Estimates for ideal, clean interfaces

I4/mcm Hf2Si(001) on P63/mmc TlInS2(0001) by ML-estimated r2SCAN+rVV10 (remark: this method failed a lab check: work of separation) => separation work 0.9 J/m^2
orthorhombic CrB (010)/B2 ThTe (111) interface by ML-estimated r2SCAN+rVV10 => separation work 2.68 J/m^2
orthorhombic Ru4Si3 (001)/face-centered cubic Ni (111) interface by ML-estimated r2SCAN+rVV10 => separation work 3.99 J/m^2
orthorhombic Nb2B3 (010)/cubic RbI (100) interface by ML-estimated r2SCAN+rVV10 (remark: this method failed a lab check: work of separation) => separation work 0.54 J/m^2
tetragonal PrSF (001)/TiO2 (112) [I4_1/amd] interface by ML-estimated r2SCAN+rVV10 => separation work 1.07 J/m^2
cubic CoAl (110)/tetragonal Ta2Ni (211) interface by ML-estimated r2SCAN+rVV10 => separation work 4.48 J/m^2
P63/mmc InSe(0001) on R-3m RbSmS2(0001) by ML-estimated r2SCAN+rVV10 => separation work 0.22 J/m^2
orthorhombic YGe (111)/cubic CaF2 (110) interface by ML-estimated r2SCAN+rVV10 (remark: this method failed a lab check: work of separation) => separation work 0.83 J/m^2
β-Ta2N (0001)/WC-type ZrTe (10-10) interface by ML-estimated r2SCAN+rVV10 => separation work 2.41 J/m^2
trigonal CaMg2Sb2 (0001)/hexagonal TlInS2 (0001) interface by ML-estimated r2SCAN+rVV10 => separation work 0.31 J/m^2
P42/nmc Nb4O5(100) on R-3c Ni3C(01-12) by ML-estimated r2SCAN+rVV10 => separation work 4 J/m^2
D88 Ti5Si3 (10-10)/rhombohedral B6P (10-11) interface by ML-estimated r2SCAN+rVV10 (remark: this method failed a lab check: work of separation) => separation work 4.84 J/m^2
cubic Pd3Sn (100)/hexagonal YSi2 (10-10) interface by ML-estimated r2SCAN+rVV10 => separation work 4.71 J/m^2
ζ-Fe2N-type W2C (111)/body-centered cubic Li (110) interface by ML-estimated r2SCAN+rVV10 => separation work 2.68 J/m^2
P6/mmm TiB2(0001) on Cmcm Ta3N5(001) by ML-estimated r2SCAN+rVV10 (remark: this method failed a lab check: work of separation) => separation work 4.79 J/m^2
orthorhombic LaScO3 (001)/orthorhombic BiInO3 (010) interface by ML-estimated r2SCAN+rVV10 => separation work 2.68 J/m^2
Pm-3m LaSn3(110) on Pm-3m MgPd(110) by ML-estimated r2SCAN+rVV10 => separation work 1.7 J/m^2
A15 Cr3Si (110)/B32 LiGa (100) interface by ML-estimated r2SCAN+rVV10 => separation work 3.27 J/m^2
fcc Cu (111)/rhombohedral B13C2 (0001) interface by ML-estimated r2SCAN+rVV10 => separation work 3.24 J/m^2
Co (0001)/Ta-terminated Ta2AlC (0001) stack by ML-estimated r2SCAN+rVV10 (remark: this method has passed no lab check, and failed one on pairs that react) => ideal work of separation (W_sep) 5.2 J/m^2
orthorhombic Ru2Si (001)/orthorhombic YSi (010) interface by ML-estimated r2SCAN+rVV10 => separation work 3.54 J/m^2
Y (0001)/YPO4 (100) stack by ML-estimated r2SCAN+rVV10 (remark: this method failed a lab check: a work of adhesion's change between two substrates) => ideal work of separation (W_sep) 1.32 J/m^2
I4/mcm Ni2B(101) on Fm-3m NaI(100) by ML-estimated r2SCAN+rVV10 (remark: this method failed a lab check: work of separation) => separation work 0.7 J/m^2
P4/mmm BaNb4O6(001) on I41/amd ScVO4(110) by ML-estimated r2SCAN+rVV10 (remark: this method failed a lab check: work of separation) => separation work 1.14 J/m^2